Surrogate-model predictions

* film of Pnma zirconium monogermanide (001) on F-43m zinc telluride (110): ML-r2SCAN+rVV10 (remark: this method failed a lab check: work of separation) work of separation 0.77 J/m^2
* P4mm BaTiO3(110) on P213 RuSi(110): ML-r2SCAN+rVV10 work of separation 1.37 J/m^2
* film of P63/mmc titanium(10-10) on Fddd titanium disilicide (111): ML-r2SCAN+rVV10 work of separation 4.03 J/m^2
* film of P6/mmm scandium diboride (10-11) on P-43m Cu3VS4(110): ML-r2SCAN+rVV10 (remark: this method failed a lab check: work of separation) work of separation 1.92 J/m^2
* barium(110) bonded to hafnium germanate (112): ML-r2SCAN+rVV10 (remark: this method failed a lab check: a work of adhesion's change between two substrates) work of separation 2.39 J/m^2
* film of Pnma Ru2Si(100) on P6222 tantalum digermanide (10-11): ML-r2SCAN+rVV10 work of separation 4.39 J/m^2
* P213 PdGa(100) on Pnma NiSi(011): ML-r2SCAN+rVV10 work of separation 2.59 J/m^2
* film of P63/mmc niobium gallium carbide (0001) on Pnma nickel germanide (001): ML-r2SCAN+rVV10 work of separation 3.68 J/m^2